Surrogate-model predictions for known or invented materials:

Hf₃ZrNi₆Sn₈Ru₂ in No. 107 / ML-r²SCAN / interband imaginary permittivity ε″ at 2 eV: 20.7
Sc₆Se₂S in No. 12 / ML-r²SCAN / interband imaginary permittivity ε″ at 2 eV: 14.1